* amorphous HfWAlOx (Hf:W:Al = 66:21:13): ML-r²SCAN (remark: a learned potential made the glass) low-frequency dielectric constant 15.3
* amorphous Si73Ba27 oxynitride with 31% N: ML-r²SCAN (remark: a learned potential made the glass) low-frequency dielectric constant 9.0
* amorphous Zr38Te36Sr14Hf12 oxide: ML-r²SCAN (remark: a learned potential made the glass) low-frequency dielectric constant 17.4
* amorphous Ge–As–Se (17 at.% Ge, 53 at.% As and 30 at.% Se): ML-r²SCAN (remark: a learned potential made the glass) low-frequency dielectric constant 13.2
* amorphous Ti–Si–S (49 at.% Ti, 37 at.% Si and 14 at.% S): ML-r²SCAN (remark: a learned potential made the glass) low-frequency dielectric constant 17.3
* amorphous Sr-O-N (N/(N+O) = 0.89): ML-r²SCAN (remark: a learned potential made the glass) low-frequency dielectric constant 15.6
* amorphous AlTiLaOx (Al:Ti:La = 70:19:11): ML-r²SCAN (remark: a learned potential made the glass) low-frequency dielectric constant 13.4
* amorphous B51Si45P4 oxide: ML-r²SCAN (remark: a learned potential made the glass) low-frequency dielectric constant 3.64
* amorphous Si90Ga10 oxynitride with 16% N: ML-r²SCAN (remark: a learned potential made the glass) low-frequency dielectric constant 4.87
* amorphous Si53Mg47 oxynitride with 38% N: ML-r²SCAN (remark: a learned potential made the glass) low-frequency dielectric constant 8.7
* amorphous Ge5Se32Te63: ML-r²SCAN (remark: a learned potential made the glass) low-frequency dielectric constant 27.5
* amorphous SiPLaAlOx (Si:P:La:Al = 68:13:13:6): ML-r²SCAN (remark: a learned potential made the glass) low-frequency dielectric constant 5.93
* amorphous GaSn (atomic ratio Ga:Sn = 50:50): ML-r²SCAN (remark: a learned potential made the glass) low-frequency dielectric constant 23.7
* amorphous zirconium hafnium titanium germanium oxide (Zr₀.₃₅Hf₀.₃₂Ti₀.₃Ge₀.₀₃O₂): ML-r²SCAN (remark: a learned potential made the glass) low-frequency dielectric constant 22.6
* amorphous SiTaOx (Si:Ta = 54:46): ML-r²SCAN (remark: a learned potential made the glass) low-frequency dielectric constant 8.4
* amorphous hafnium germanium oxide (Hf₀.₇Ge₀.₃O₂): ML-r²SCAN (remark: a learned potential made the glass) low-frequency dielectric constant 15.0
* amorphous HfAlSiOx (Hf:Al:Si = 64:23:13): ML-r²SCAN (remark: a learned potential made the glass) low-frequency dielectric constant 14.3
* amorphous Ge–Si–Te (6 at.% Ge, 27 at.% Si and 67 at.% Te): ML-r²SCAN (remark: a learned potential made the glass) low-frequency dielectric constant 12.1
* amorphous Sr-La-O-N (cation ratio Sr:La = 82:18, N/(N+O) = 0.4): ML-r²SCAN (remark: a learned potential made the glass) low-frequency dielectric constant 17.8
* amorphous Si66Ta24Hf10 oxide: ML-r²SCAN (remark: a learned potential made the glass) low-frequency dielectric constant 6.60
* amorphous Al-Y-B-O-N (cation ratio Al:Y:B = 73:17:10, N/(N+O) = 0.3): ML-r²SCAN (remark: a learned potential made the glass) low-frequency dielectric constant 10.6
* amorphous Ti49Te24In27: ML-r²SCAN (remark: a learned potential made the glass) low-frequency dielectric constant 20.2
* amorphous ZrHfSiTaOx (Zr:Hf:Si:Ta = 40:27:27:6): ML-r²SCAN (remark: a learned potential made the glass) low-frequency dielectric constant 14.8
* amorphous Hf97Ge3 oxide: ML-r²SCAN (remark: a learned potential made the glass) low-frequency dielectric constant 18.9
* amorphous boron yttrium oxide (B₀.₇₃Y₀.₂₇O₁.₅): ML-r²SCAN (remark: a learned potential made the glass) low-frequency dielectric constant 7.9
* amorphous TiAlLaYOx (Ti:Al:La:Y = 33:32:21:14): ML-r²SCAN (remark: a learned potential made the glass) low-frequency dielectric constant 18.8
* amorphous SnInGaZnOx (Sn:In:Ga:Zn = 66:27:6:1): ML-r²SCAN (remark: a learned potential made the glass) low-frequency dielectric constant 14.9
* amorphous Sb–P–S (21 at.% Sb, 20 at.% P and 59 at.% S): ML-r²SCAN (remark: a learned potential made the glass) low-frequency dielectric constant 14.1
* amorphous Si-Hf-Ca-O-N (cation ratio Si:Hf:Ca = 61:34:5, N/(N+O) = 0.49): ML-r²SCAN (remark: a learned potential made the glass) low-frequency dielectric constant 11.7
* amorphous tantalum aluminum oxide (Al/(Ta+Al) = 0.18): ML-r²SCAN (remark: a learned potential made the glass) low-frequency dielectric constant 15.7
* amorphous La51Ta39Ba10 oxide: ML-r²SCAN (remark: a learned potential made the glass) low-frequency dielectric constant 20.3
* amorphous Sn43Ge23Hf22In12 oxide: ML-r²SCAN (remark: a learned potential made the glass) low-frequency dielectric constant 14.1